Neural-network predictions for possibly hypothetical materials (not calculations):

| formula | symmetry | functional | Drude plasma energy ħΩ_p [eV] |
|---|---|---|---|
| Co$_{3}$B$_{2}$ | C2/m, monoclinic | ML-r²SCAN | 3.27 |
| Y$_{4}$SnTe$_{2}$Se | P$\bar{3}$m1, trigonal | ML-r2SCAN+rVV10 | 2.98 |
| Mg$_{2}$PdMo$_{8}$ | C2/m, monoclinic | ML-r²SCAN | 3.30 |
| Zr$_{5}$VAu$_{2}$ | P$\bar{4}$m2, tetragonal | ML-r²SCAN | 2.10 |